# Values estimated by a neural network for real and hypothetical materials

We ran ML-DFT-r2SCAN on amorphous IGZO (Ga:Zn:In = 59:35:6) (remark: a learned potential made the glass) and found that its static relative permittivity is 12.1.
When BiInPt2Ti2 (I-42d, tetragonal) is calculated with ML-DFT-r2SCAN, the static dielectric constant ε_0 is 27.2.